Neural-network predictions (not first-principles results)

With ML-r²SCAN, we obtain for CaBiF5 (C2/c) an electronic permittivity of 2.53.

With ML-r²SCAN, we obtain for ZrMg5Sb7 (P-1) a shear modulus of 18.1 GPa.

With ML-HSE, we obtain for In2Nb4O11 (R-3c) an electronic permittivity of 6.22.

Calculations on the Mg(In) defect in In3AlSb4 (I-42m) with ML-r²SCAN+rVV10 with HSE06 band edges (remark: further charges may be stable) yield a transition level above valence band (0/-1) of 0.02 eV.

Calculations on a-Ge14Te63Se23 with ML-r²SCAN (remark: a learned potential made the glass) yield a static dielectric constant of 23.7.

With ML-r²SCAN, we obtain for CaPdSi4 (F-43m) an energy of formation of -0.23 eV/atom.

With ML-r²SCAN+rVV10, we obtain for a-Zr0.51Si0.49O1.714N0.19 (remark: a learned potential made the glass) a formation energy of -3.07 eV/atom.

Calculations on the H(i) defect in Al6WO12 (R-3) with an ML model of the study of a defect (r²SCAN, against HSE06's band edges, with one trapped carrier's self-interaction removed) (remark: further charges may be stable) yield a defect's formation energy in mid-gap, under the growth that favours it of 0.15 eV.

With ML-r²SCAN+rVV10 with HSE06 band edges, we obtain for Fm-3m SrTe(100) with a Pm-3m ScPd3(100) overlayer (remark: this method failed a lab check) an electron barrier of 0.75 eV.

Calculations on the Cu3Au(111)/Mg-ended KMgF3(001) (cubic perovskite type) interface with ML-r²SCAN+rVV10 with HSE06 band edges yield an electron barrier of 4.85 eV.

With ML-r²SCAN, we obtain for a neutral Pd vacancy in PdNi (P213) (Pd-rich) a defect formation energy of 1.31 eV.

With ML-r²SCAN+rVV10 with HSE06 band edges, we obtain for I41/amd ZrSiO4(110) on F-43m SiC(100), fit 2 a valence offset (film less substrate) of -3.39 eV.

Calculations on the 1L BiOBr/Au(110) interface with ML-r²SCAN+rVV10 yield a unrelaxed work of separation of 0.45 J/m².

Calculations on the (151) surface of SrYAuTeSe2 (Cmcm) with ML-r²SCAN+rVV10 yield a surface energy of 0.61 J/m2.

Calculations on the (33-2) surface of Mg2HgS3 (Cc) (from the bulk band edges) with ML-HSE yield an ionization energy of 6.92 eV.

Calculations on the Pb3O4 (110) surface (P42/mbc) with ML-r²SCAN yield an ionization energy of 5.08 eV.

With ML-GGA-PBEsol, we obtain for LaHfZnIn3Al10 (P4mm) a predicted band gap of 0.00 eV.

Calculations on Sr10TiRu4O20 (Fmm2) with ML-r²SCAN yield a bulk modulus of 144 GPa.

Calculations on V(Cr) migration in Cs2CrO4 (Cmc21) (ion charge: 2, path: the easiest) with ML-HSE06 on a learned potential's paths yield a migration barrier of 1.50 eV.

Calculations on BaFe2(AsO4)2 (P3121) with ML-r²SCAN+U yield an energy of formation of -1.89 eV/atom.

Calculations on La3In on 4H-SiC(000-1) with ML-r²SCAN yield an interface energy of 1.14 J/m².

Calculations on Tl3BrCl2 (Immm) with ML-r²SCAN+rVV10 yield a hole mass of 0.44 m_e.

With ML-HSE, we obtain for N on O's site in CuFe2V3O12 (P-1) (remark: further charges may be stable) a transition level above valence band (+1/0) of 0.98 eV.

With ML-r²SCAN, we obtain for Ca3Ni on amorphous HfO2 (remark: a learned potential made the glass; this method failed a lab check) an effective work function of 3.25 eV.